# Neural-network predictions for real and hypothetical materials (not simulated directly)

With ML-r2SCAN meta-GGA, we obtain for MgRh6Ge3P (P-6m2) a ρλ along the worst axis of 21.5 ×10⁻¹⁶ Ω m².